Estimated by a model fitted to DFT

{"formula": "4H-SiC", "case": "Mg on Si's site next to interstitial F", "xc": "ML-predicted HSE06", "binding energy of the -3 complex [eV]": -0.52}
{"formula": "α-Al2O3", "case": "interstitial Co in the first coordination shell of a single Be interstitial", "xc": "ML-predicted HSE06", "remark": "shallow levels aren't counted", "transition level for +1/0 relative to the VBM [eV]": 6.79}
{"formula": "m-HfO2", "case": "fluorine atom at an interstitial site paired with a Ni_i interstitial", "xc": "ML-HSE06", "binding energy for F_i(0) + Ni_i(+2) → F_i–Ni_i(+2) [eV]": 0.81}
{"formula": "alpha-quartz SiO2", "sg": "P3221", "case": "Sb occupying one Si site next to one As atom in place of a host O atom", "xc": "ML-estimated HSE06", "remark": "shallow levels aren't counted", "(+1/0) level measured from the valence band maximum [eV]": 2.4}